Output of a DFT surrogate for materials that may not exist:

chalcopyrite SnMgP2, (0 0 1) surface plane
functional: ML-r2SCAN
ionization energy: 5.38 eV

Zn3MgS4 [P-43m, #215], Mg_Zn + Zn_Mg antisite pair, charge: 0
functional: ML-r2SCAN
defect formation energy E_form of a closely spaced antisite pair: -0.07 eV

WOI2 [C2/m, #12]
functional: ML-r2SCAN+rVV10
modulus of rigidity (G): 24.8 GPa

P63/mcm Y5Si3(0001) on Cmce P(010)
functional: ML-r2SCAN+rVV10
remark: this method failed a lab check
W_sep: 1.99 J/m2

tetragonal TaO2(100)/trigonal SrZn2As2(10-11) interface
functional: ML-r2SCAN+rVV10
remark: this method failed a lab check
W_sep: 0.55 J/m2

Tm0.8La0.2O1.5/Ge stack
functional: ML-r2SCAN with hybrid band edges
remark: a learned potential made the glass; this method failed a lab check; 4f levels left out
conduction band offset Ec(Tm0.8La0.2O1.5) − Ec(Ge): 2.73 eV

CdS/GaSb0.125P0.875 interface, strained to In0.5Al0.5As (001)
functional: ML-HSE06 + spin-orbit coupling
remark: this method failed a lab check
valence band offset Ev(CdS) − Ev(GaP0.875Sb0.125): -1.44 eV

Ce2Ac2Ge2NO [P4/nmm, #129]
functional: ML-r2SCAN
K0: 69 GPa

zincblende MgTe, tellurium diffusion via vacancies, ion charge: -2, path: the easiest
functional: ML-HSE06 on a learned potential's paths
diffusion barrier: 1.33 eV

Er2SiP [Cmcm, #63]
functional: ML-r2SCAN+rVV10
modulus of rigidity (G): 65 GPa

Si0.6Sc0.4O0.72N0.72/4H-SiC stack
functional: ML-r2SCAN with hybrid band edges
remark: a learned potential made the glass; this method failed a lab check
conduction band offset Ec(Si0.6Sc0.4O0.72N0.72) − Ec(4H-SiC): 1.27 eV

BaMg2Sb2 [Pnma]
functional: ML-r2SCAN
isotope-pure κph at T = 300 K, averaged over directions (BTE, r2SCAN): 1.50 W/m-K

Ca2RuAu2 [Immm]
functional: ML-r2SCAN
modulus of rigidity (G): 27.9 GPa

NaC4PN4F2 [Pbcm]
functional: ML-r2SCAN
effective mass (holes): 6.4 m_e

Ag4In7Al21Y2Ca6 [P4mm, #99]
functional: ML-r2SCAN
plasma frequency: 3.35 eV

Sc2Se3 [Fddd, #70], selenium diffusion via vacancies, ion charge: -2, path: the easiest
functional: ML-HSE06 on a learned potential's paths
diffusion barrier: 1.71 eV